Estimates from a network trained on simulations for possibly hypothetical materials (not calculations).

Crystal, Space group, Case, Theory, Remark, Result
ZnHg7Te4Se4, "P-1, no. 2", Cu substitutional on Hg (Cu_Hg), "an ML model of the study of a defect (r²SCAN+rVV10, against HSE06's band edges, with one trapped carrier's self-interaction removed)", further charges may be stable, "E_form (mid-gap Fermi level, growth conditions favoring the defect) 0.4 eV"
RbAgSeO4, Pmmn, "Rb on Se's site, in the growth that favours it most", ML-r²SCAN with HSE06 band edges, further charges may be stable, defect formation energy E^f for a mid-gap Fermi level 4.7 eV
K3Cu3Sb2, "R-3m, no. 166", "Ba substitutional on K (Ba_K), under the most favorable growth conditions for the defect", ML-r²SCAN with HSE06 band edges, further charges may be stable, defect formation energy E^f for a mid-gap Fermi level 0.5 eV
Cu2MnSiYS3, "Cm, no. 8", "Al substitutional on Mn (Al_Mn), under the most favorable growth conditions for the defect", ML-r²SCAN with HSE06 band edges, further charges may be stable, defect formation energy E^f for a mid-gap Fermi level 1.1 eV
CuHgCdAlTe4, "I-4, no. 82", "Ca substitutional on Hg (Ca_Hg), under the most favorable growth conditions for the defect", ML-r²SCAN+rVV10 with HSE06 band edges, further charges may be stable, defect formation energy E^f for a mid-gap Fermi level 1.0 eV
Rb10Na3Li5Ag2O10, Cmmm, "Na on Rb's site, in the growth that favours it most", ML-r²SCAN with HSE06 band edges, further charges may be stable, defect formation energy E^f for a mid-gap Fermi level 0.3 eV
Sr5Pt2O9, P321, "Se on O's site, in the growth that favours it most", ML-r²SCAN with HSE06 band edges, further charges may be stable, defect formation energy E^f for a mid-gap Fermi level 2.9 eV
Sc5Ga5Te6S9, P-1, "interstitial S, in the growth that favours it most", ML-r²SCAN with HSE06 band edges, further charges may be stable, defect formation energy E^f for a mid-gap Fermi level 1.3 eV